Rough figures, taken from calculations and perturbed at random.

Method: approximate PBE0; property: binding energy of the complex for (V<sub>B</sub>-H<sub>i</sub>)<sup>2-</sup> formed from V<sub>B</sub><sup>3-</sup> + H<sub>i</sub><sup>+</sup> (> 0 is attractive); structure: a vacancy of B next to interstitial H in BN (F-43m) (remark: v_B(-3) may not be converged); value: 7.1 eV.
The approximate r2SCAN+rVV10 with HSE06 band edges data give the valence band lineup (bottom layer measured from the top layer) for Mo0.75W0.25Te2 on MoTeSe (remark: this method failed a lab check: barrier for holes) as -1.03 eV.
Result for the O<sub>C</sub>–H<sub>i</sub> complex in 3C-silicon carbide (No. 216), approximate DFT-HSE06 level, binding energy of the complex for neutral defects (> 0 is attractive): 2.4 eV.
Method: approximate DFT-r2SCAN; property: monovacancy formation energy; structure: V<sub>Ta</sub>-mediated W<sub>Ta</sub> diffusion in bcc tantalum; value: about 2.93 eV.
The table lists the approximate r2SCAN+rVV10 with HSE06 band edges valence band lineup (film measured from the substrate) for TiO<sub>2</sub>(101) [I4<sub>1</sub>/amd] on top of tetragonal ZnF<sub>2</sub>(100) as 1.8 eV.
For a system consisting of Se substituting for Si on the film side of the interface between Si and amorphous Ti<sub>0.50</sub>Si<sub>0.50</sub> (sample 1, site 2, coordinated by 5 Ti and 3 Si), the approximate HSE06 + SOC change in electron Schottky barrier height is 0.11 eV.
Applied to Cd<sub>0.6875</sub>Mg<sub>0.3125</sub>S<sub>0.5</sub>Se<sub>0.5</sub>/ZnSe<sub>0.3125</sub>Te<sub>0.6875</sub>, coherently strained to (001)-oriented InP, approximate HSE06 + SOC gives the valence band lineup (first layer measured from the second layer) as about -1.10 eV.
Approximate DFT-HSE06 binding energy of the complex for neutral defects (> 0 is attractive) for the Li<sub>Al</sub>–Ti<sub>Al</sub> complex in w-aluminum nitride: about 3.04 eV.
Question: For PbHfO3/PbZr0.75Sn0.25O3 on PbZr0.75Sn0.25O3(001) (remark: this method failed a lab check: barrier for electrons), what is the conduction band lineup (second layer measured from the first layer) in approximate dielectric-dependent hybrid + SOC? Answer: about 0.2 eV.
The approximate r2SCAN+rVV10 with HSE06 band edges number for the valence band lineup (bottom layer measured from the top layer) of PtSe2 on Bi2Te2Se (remark: this method failed a lab check: barrier for holes) is -0.14 eV.
What does approximate DFT-r2SCAN give for the binding energy of the complex for (B<sub>Ga</sub>-N<sub>As</sub>)<sup>0</sup> formed from B<sub>Ga</sub><sup>0</sup> + N<sub>As</sub><sup>0</sup> (> 0 is attractive) of the B<sub>Ga</sub>–N<sub>As</sub> complex in zinc blende gallium arsenide (No. 216)? -0.44 eV.
What does approximate DFT-HSE06 give for the binding energy of the complex for neutral defects (> 0 is attractive) of Mg on Si's site next to Sc on Si's site in 4H-SiC (P63mc)? about 0.40 eV.
Going by approximate DFT-r2SCAN, the lowest energy found at a separation of 4.28 Å relative to the nearest-neighbor pair (charge state 0) for the F<sub>O</sub>–La<sub>Hf</sub> complex in monoclinic hafnium oxide (No. 14) should be 0.38 eV.
The approximate r2SCAN (VASP, relaxed, spin orbit: False) prediction for the segregation energy relative to the bulk of sample 25 of the contact of amorphous Ti<sub>0.50</sub>Si<sub>0.50</sub> on silicon with Si replaced by In at plane 2, site 2 (4 Si neighbours) is -1.0 eV.
Turning to the La<sub>Zr</sub>–Ti<sub>Zr</sub> complex in m-zirconia, the approximate DFT-r2SCAN binding energy of the complex for (La<sub>Zr</sub>-Ti<sub>Zr</sub>)<sup>-</sup> formed from La<sub>Zr</sub><sup>-</sup> + Ti<sub>Zr</sub><sup>0</sup> (> 0 is attractive) amounts to about 0.1 eV.
Turning to the N<sub>O</sub>–Zn<sub>Al</sub> complex in α-alumina, the approximate DFT-HSE06 binding energy of the complex for E<sub>F</sub> = E<sub>v</sub> + E<sub>g</sub>/2 (> 0 is attractive) amounts to about -0.44 eV.
